Estimates, from a fitted model

Columns: ML-estimated fundamental gap [eV]; ML-estimated formation enthalpy [eV/atom]; ML-estimated static dielectric constant ε_s
AgBi(AsTe3)2 (space group P-1) 0.44 -0.09 62
CeInS$_{3}$ 1.23 -1.59 19.8
Sn$_{2}$Sb$_{2}$Te$_{5}$ 0.45 -0.24 142
Na$_{2}$CdSnTe$_{4}$ 1.11 -0.62 16.4
TaTeH$_{5.2}$O$_{0.8}$C$_{2}$Cl$_{5}$ 2.21 -0.74 5.3
In$_{0.95}$Ga$_{0.05}$Ag$_{1.75}$Sb$_{5.75}$Se$_{11}$ 0.96 -0.27 60
RbNiI$_{3}$ 1.48 -0.86 7.3
Zn$_{4}$As$_{3}$ 0.95 -0.24 18.8